ML-r2SCAN with HSE06 band edges predicts that a Cl_{O} center in Ca27(SO)(O2)26 in #107 (remark: further charges may be stable) has an ε(+/0) − Ev of 1.4 eV.
ML-DFT-HSE06 gives a V_{Se} center in Ag2CdSiSe4 in #121 (remark: further charges may be stable) an ε(+/0) − Ev of 0.4 eV.
ML-r2SCAN with HSE06 band edges predicts that a H_{i} center in LiBH4 (lithium tetrahydroborate) in #137 (remark: further charges may be stable) has an ε(+/0) − Ev of 4.3 eV.
ML-r2SCAN with HSE06 band edges gives a H_{i} center in SrCuTeF in #129 (remark: further charges may be stable) an ε(+/0) − Ev of 0.6 eV.
ML-DD-RSH-CAM gives an In_{Cu} center in LiCuO in #139 (remark: further charges may be stable) an ε(+/0) − Ev of 1.6 eV.
ML-DFT-HSE06 predicts that a V_{Sb} center in BeGeSb2 in #122 (remark: further charges may be stable) has an ε(+/0) − Ev of 0.0 eV.
ML-DD-RSH-CAM gives a V_{O} center in Ca3Ge2O7 in #36 (remark: further charges may be stable) an ε(+/0) − Ev of 4.8 eV.
ML-r2SCAN+rVV10 with HSE06 band edges gives a Ge_{In} center in AgInGeSe4 in #82 (remark: further charges may be stable) an ε(+/0) − Ev of 1.5 eV.
ML-DFT-HSE06 gives a Ca_{Pb} center in PbNBr in #166 (remark: further charges may be stable) an ε(+/0) − Ev of 0.1 eV.
ML-r2SCAN with HSE06 band edges predicts that interstitial Al in AlAsO4 in P3121 (remark: further charges may be stable) has an ε(+/0) − Ev of 5.0 eV.
ML-r2SCAN with HSE06 band edges gives a V_{As} center in CdAl4As4Se in #160 (remark: further charges may be stable) an ε(+/0) − Ev of 1.3 eV.
ML-r2SCAN with HSE06 band edges predicts that a La_{H} center in C11H9N3O in #2 (remark: further charges may be stable) has an ε(+/0) − Ev of 1.9 eV.
ML-DFT-HSE06 predicts that a La_{Sr} center in ordered Sr3In0.5Ga2.5SeS6 in #44 (remark: further charges may be stable) has an ε(+/0) − Ev of 2.2 eV.
ML-DFT-HSE06 gives a Sb_{Ba} center in Ba9Nb2B4PdO21 in #164 (remark: further charges may be stable) an ε(+/0) − Ev of 2.4 eV.
ML-DFT-HSE06 predicts that a N_{i} center in Sr5Si2N6 in #19 (remark: further charges may be stable) has an ε(+/0) − Ev of 0.9 eV.
ML-DFT-HSE06 gives Sn on As's site in MgAs2 in I4122 (remark: further charges may be stable) an ε(+/0) − Ev of 0.5 eV.
ML-DFT-HSE06 gives a Ni_{Cu} center in Cu3PSe3S in #8 (remark: further charges may be stable) an ε(+/0) − Ev of 0.3 eV.
ML-DFT-HSE06 predicts that a F_{O} center in Na4GeO4 (sodium orthogermanate) in #2 (remark: further charges may be stable) has an ε(+/0) − Ev of 3.7 eV.
ML-DD-RSH-CAM gives a Bi_{In} center in ScInSb2 in #122 (remark: further charges may be stable) an ε(+/0) − Ev of 0.4 eV.
ML-r2SCAN with HSE06 band edges gives a Ba_{O} center in YBiMg2O6 in #146 (remark: further charges may be stable) an ε(+/0) − Ev of 2.7 eV.
ML-DD-RSH-CAM gives a V_{O} center in CNiOS in #129 (remark: further charges may be stable) an ε(+/0) − Ev of 1.1 eV.
ML-DFT-HSE06 gives Sr on Ga's site in Sr2ScGaSe5 in Cmc21 (remark: further charges may be stable) an ε(+/0) − Ev of 0.3 eV.
ML-DFT-HSE06 predicts that S on O's site in Sn3GeO8 in Immm (remark: further charges may be stable) has an ε(+/0) − Ev of 1.0 eV.
ML-DFT-HSE06 gives interstitial Li in Cu2CdGeTe2Se2 in Fmm2 (remark: further charges may be stable) an ε(+/0) − Ev of 0.6 eV.